{"compound": "K5NaO2Cl2", "space_group": "Amm2", "system": "(013) surface", "method": "ML-r2SCAN", "IP [eV]": 2.37}
{"compound": "MgNiZn2Te4(101) surface", "space_group": "I-42m", "method": "ML-r2SCAN", "IP [eV]": 5.22}
{"compound": "Sr2GdSbO6(210) surface", "space_group": "Fm-3m", "method": "ML-r2SCAN", "IP [eV]": 4.54}
{"compound": "Ba2Fe3CrO8(01-12) surface", "space_group": "R-3m", "method": "ML-r2SCAN", "IP [eV]": 3.55}
{"compound": "Mg4ScAl4Ga3O16(110) surface", "space_group": "Cmcm", "method": "ML-r2SCAN", "IP [eV]": 6.32}
{"compound": "BaYSiO3N(010) surface", "space_group": "P212121", "method": "ML-r2SCAN", "IP [eV]": 4.24}
{"compound": "NaMg2Ge3O8(OH)", "space_group": "P-1", "system": "(100) surface plane", "method": "ML-r2SCAN", "IP [eV]": 7.38}
{"compound": "RhTa2O6(100) surface", "space_group": "P42/mnm", "method": "ML-r2SCAN", "IP [eV]": 5.78}
{"compound": "Cu2CdGeTe4", "space_group": "Pmn21", "system": "(001) surface", "method": "ML-r2SCAN", "IP [eV]": 4.84}
{"compound": "CaGeO3(011) surface", "space_group": "P-1", "method": "ML-r2SCAN", "IP [eV]": 6.55}
{"compound": "TlInF6", "space_group": "Fm-3m", "system": "(111) surface", "method": "ML-r2SCAN", "IP [eV]": 9.43}
{"compound": "Na3WN3", "space_group": "Cc", "system": "(010) surface", "method": "ML-r2SCAN", "IP [eV]": 2.63}